# Approximate values from a learned model for materials that may not exist

compound, symmetry, functional, remark, highest Γ-point phonon frequency [1/cm]
tetragonal FrLiS (francium lithium sulfide), P4/nmm, ML-r²SCAN+rVV10, without LO-TO splitting, 361
monoclinic ErCo3Si2 (erbium cobalt silicide), C2/m, ML-r2SCAN, without LO-TO splitting, 440
orthorhombic F5O2V3, Immm, ML-r²SCAN+U, without LO-TO splitting, 703
monoclinic TiSn2Te4 (titanium tin telluride), C2/m, ML-r²SCAN+rVV10, without LO-TO splitting, 210
monoclinic CdZnS2 (cadmium zinc sulfide), Cm, ML-r2SCAN, without LO-TO splitting, 315
monoclinic Mo2PbS4Te2, C2, ML-PBEsol+U, without LO-TO splitting, 417
SrZn2MnF8, I-4, ML-r²SCAN+U+rVV10, without LO-TO splitting, 478
rhombohedral ThIrBr (thorium iridium bromide), R3, ML-r2SCAN, without LO-TO splitting, 190
monoclinic BiRuO4 (bismuth ruthenium oxide), C2/c, ML-r2SCAN, without LO-TO splitting, 722
Hf2MgCu6GeSe8S2, P6mm, ML-r2SCAN, without LO-TO splitting, 381
H25C21SClO3, Pnnm, ML-r2SCAN, without LO-TO splitting, 3288
monoclinic TaAu2O6 (tantalum gold oxide), C2/c, ML-r²SCAN+U, without LO-TO splitting, 814
BaLa2O4, I-42d, ML-r²SCAN+rVV10, without LO-TO splitting, 468
rhombohedral ClMn5O7, R3m, ML-r²SCAN+U, without LO-TO splitting, 683
tetragonal Ba14Bi7Mg7N8Nd2, P4/mmm, ML-r2SCAN, without LO-TO splitting, 520
rhombohedral F3PS4Sn3, R3, ML-r2SCAN, without LO-TO splitting, 570